RuW/HfO2 interface, with 4.5 O/nm² at the interface | ML-DFT-r2SCAN (remark: a learned potential made the glass; this method failed a lab check) | effective work function 4.6 eV
crystalline Hf3MoN4/HfO2 interface | ML-DFT-r2SCAN (remark: a learned potential made the glass; this method failed a lab check) | effective work function 3.7 eV
Au3La/Al2O3 interface | ML-DFT-r2SCAN (remark: a learned potential made the glass; this method failed a lab check) | effective work function 3.8 eV
crystalline IrNi/ZrO2 interface | ML-DFT-r2SCAN (remark: a learned potential made the glass; this method failed a lab check) | effective work function 4.8 eV
NbSr/HfO2 interface, with 4.5 O/nm² at the interface | ML-DFT-r2SCAN (remark: a learned potential made the glass; this method failed a lab check) | effective work function 3.3 eV
SnSi on amorphous ZrO2 | ML-DFT-r2SCAN (remark: a learned potential made the glass; this method failed a lab check) | effective work function 4.0 eV
Mo3Be/HfO2 interface, with 7 O/nm² at the interface | ML-DFT-r2SCAN (remark: a learned potential made the glass; this method failed a lab check) | effective work function 4.4 eV
Sb3Pd/ZrO2 interface, with 2 O/nm² at the interface | ML-DFT-r2SCAN (remark: a learned potential made the glass; this method failed a lab check) | effective work function 4.8 eV
crystalline BiN/Al2O3 interface | ML-DFT-r2SCAN (remark: a learned potential made the glass; this method failed a lab check) | effective work function 4.1 eV
Bi3Rh/ZrO2 interface | ML-DFT-r2SCAN (remark: a learned potential made the glass; this method failed a lab check) | effective work function 4.3 eV
crystalline MoTaN2/SiO2 interface | ML-DFT-r2SCAN (remark: a learned potential made the glass; this method failed a lab check) | effective work function 4.7 eV
Nb3Mo on amorphous SiO2 | ML-DFT-r2SCAN (remark: a learned potential made the glass; this method failed a lab check) | effective work function 3.9 eV